# Properties predicted by machine learning for possibly hypothetical materials

GaSb–MgS heterointerface, (001) orientation, at the in-plane lattice constant of GaSb | ML-HSE06 + SOC (remark: this method failed a lab check) | CBO (second layer − the first layer): 0.38 eV
Ga$_{0.25}$In$_{0.75}$As–Ga$_{0.0625}$Al$_{0.9375}$Sb heterointerface, (001) orientation, at the in-plane lattice constant of GaSb | ML-HSE06 + SOC (remark: this method failed a lab check) | CBO (second layer − the first layer): 1.39 eV
Al$_{0.1875}$Ga$_{0.8125}$As$_{0.3125}$Sb$_{0.6875}$–In$_{0.4375}$Al$_{0.5625}$As$_{0.125}$Sb$_{0.875}$ heterointerface, (110) orientation, at the in-plane lattice constant of GaSb | ML-HSE06 + SOC (remark: this method failed a lab check) | CBO (second layer − the first layer): 0.60 eV
In0.125Ga0.875As0.625P0.375/In0.5Ga0.5P on GaAs(001) | ML-HSE06 + SOC (remark: this method failed a lab check) | CBO (second layer − the first layer): 0.11 eV
GaAs–AlP$_{0.4375}$As$_{0.5625}$ heterointerface, (001) orientation, at the in-plane lattice constant of Al$_{0.75}$Ga$_{0.25}$As | ML-HSE06 + SOC (remark: this method failed a lab check) | CBO (second layer − the first layer): -0.10 eV
In$_{0.5625}$Ga$_{0.4375}$As$_{0.125}$P$_{0.875}$–ZnSe heterointerface, (110) orientation, at the in-plane lattice constant of In$_{0.3125}$Al$_{0.6875}$P | ML-HSE06 + SOC (remark: this method failed a lab check) | CBO (second layer − the first layer): 0.06 eV
Ga$_{0.5625}$In$_{0.4375}$As–In$_{0.4375}$Al$_{0.1875}$Ga$_{0.375}$As heterointerface, (001) orientation, at the in-plane lattice constant of GaAs | ML-HSE06 + SOC (remark: this method failed a lab check) | CBO (second layer − the first layer): 0.18 eV
CdTe/Hg0.375Cd0.625S0.3125Te0.6875 on CdTe(110) | ML-HSE06 + SOC (remark: this method failed a lab check) | CBO (second layer − the first layer): -0.85 eV
Ga$_{0.4375}$In$_{0.5625}$As–InP heterointerface, (001) orientation, at the in-plane lattice constant of In$_{0.5}$Al$_{0.5}$As | ML-HSE06 + SOC (remark: this method failed a lab check) | CBO (second layer − the first layer): 0.33 eV
ZnSe–Ga$_{0.4375}$Al$_{0.5625}$As heterointerface, (001) orientation, at the in-plane lattice constant of InP | ML-HSE06 + SOC (remark: this method failed a lab check) | CBO (second layer − the first layer): 0.25 eV
AlP$_{0.75}$As$_{0.25}$–Al$_{0.3125}$Ga$_{0.6875}$As$_{0.5625}$Sb$_{0.4375}$ heterointerface, (110) orientation, at the in-plane lattice constant of InP | ML-HSE06 + SOC (remark: this method failed a lab check) | CBO (second layer − the first layer): 0.38 eV
In$_{0.125}$Al$_{0.25}$Ga$_{0.625}$As$_{0.5625}$Sb$_{0.4375}$–In$_{0.3125}$Al$_{0.6875}$As$_{0.9375}$P$_{0.0625}$ heterointerface, (001) orientation, at the in-plane lattice constant of InP | ML-HSE06 + SOC (remark: this method failed a lab check) | CBO (second layer − the first layer): 0.17 eV
In0.1875Al0.8125N/In0.25Ga0.75N on GaN(0001) | ML-HSE06 + SOC (remark: this method failed a lab check) | CBO (second layer − the first layer): -0.98 eV
In0.125Al0.0625Ga0.8125As/In0.8125Al0.1875P on GaAs(001) | ML-HSE06 + SOC (remark: this method failed a lab check) | CBO (second layer − the first layer): 0.20 eV
InAs–In$_{0.3125}$Al$_{0.6875}$As$_{0.9375}$P$_{0.0625}$ heterointerface, (001) orientation, at the in-plane lattice constant of In$_{0.09}$Ga$_{0.91}$As | ML-HSE06 + SOC (remark: this method failed a lab check) | CBO (second layer − the first layer): 0.95 eV
Ga$_{0.3125}$In$_{0.6875}$P–GaAs heterointerface, (110) orientation, at the in-plane lattice constant of Ge | ML-HSE06 + SOC (remark: this method failed a lab check) | CBO (second layer − the first layer): -0.03 eV
Ga$_{0.4375}$In$_{0.5625}$As–Cd$_{0.875}$Mg$_{0.125}$S$_{0.8125}$Te$_{0.1875}$ heterointerface, (001) orientation, at the in-plane lattice constant of GaAs$_{0.5}$Sb$_{0.5}$ | ML-HSE06 + SOC (remark: this method failed a lab check) | CBO (second layer − the first layer): 0.23 eV
In0.125Al0.3125Ga0.5625P/GaAs0.875P0.125 on AlP(001) | ML-HSE06 + SOC (remark: this method failed a lab check) | CBO (second layer − the first layer): 0.17 eV
Al$_{0.6875}$In$_{0.3125}$As–Al$_{0.875}$In$_{0.125}$As heterointerface, (001) orientation, at the in-plane lattice constant of In$_{0.375}$Ga$_{0.625}$As | ML-HSE06 + SOC (remark: this method failed a lab check) | CBO (second layer − the first layer): -0.11 eV
Al$_{0.125}$In$_{0.875}$P–In$_{0.25}$Al$_{0.25}$Ga$_{0.5}$As heterointerface, (001) orientation, at the in-plane lattice constant of InAs | ML-HSE06 + SOC (remark: this method failed a lab check) | CBO (second layer − the first layer): -0.19 eV
AlP$_{0.25}$As$_{0.75}$–Ga$_{0.9375}$In$_{0.0625}$As heterointerface, (110) orientation, at the in-plane lattice constant of Si$_{0.03125}$Ge$_{0.96875}$ | ML-HSE06 + SOC (remark: this method failed a lab check) | CBO (second layer − the first layer): -0.07 eV
GaSb$_{0.625}$As$_{0.375}$–Al$_{0.75}$In$_{0.25}$Sb heterointerface, (110) orientation, at the in-plane lattice constant of InAs | ML-HSE06 + SOC (remark: this method failed a lab check) | CBO (second layer − the first layer): 0.80 eV
InAs–InSb$_{0.5625}$As$_{0.4375}$ heterointerface, (001) orientation, at the in-plane lattice constant of GaAs$_{0.125}$Sb$_{0.875}$ | ML-HSE06 + SOC (remark: this method failed a lab check) | CBO (second layer − the first layer): 0.33 eV
Zn0.125Cd0.875Se/ZnS0.3125Te0.6875 on InP(110) | ML-HSE06 + SOC (remark: this method failed a lab check) | CBO (second layer − the first layer): 0.86 eV